These calculated values have been blurred a little, so none is exact

| Formula | Space group | System | Method | Remark | Result |
|---|---|---|---|---|---|
| baddeleyite-type HfO2 | - | Si on Hf's site next to Sr on Hf's site | approximate HSE06 | the host may rearrange around Si_Hf–Sr_Hf(0); the host may rearrange around Sr_Hf(0) | binding energy of the complex formed via Si_Hf(0) + Sr_Hf(0) → Si_Hf–Sr_Hf(0) 1.59 eV |
| α-Al2O3 | R-3c | complex of Ca at a site normally held by Al and the Mg_Al substitutional defect at nearest-neighbour separation | approximate HSE06 | the host may rearrange around Ca_Al–Mg_Al(+2) | binding energy for E_F pinned at the valence band's top 0.35 eV |
| Si-I | - | Al_Si-O_i complex | approximate HSE06 | - | Fermi-level-dependent binding energy at the conduction band's bottom 0.12 eV |
| hexagonal GaN | - | first-neighbour pair formed by the Ga vacancy and one Ca atom in place of a host Ga atom | approximate HSE06 | the host may rearrange around Ca_Ga–v_Ga(-1); Ca_Ga–v_Ga can rearrange into a lower defect | -1/-3 level, VBM-referenced 2.36 eV |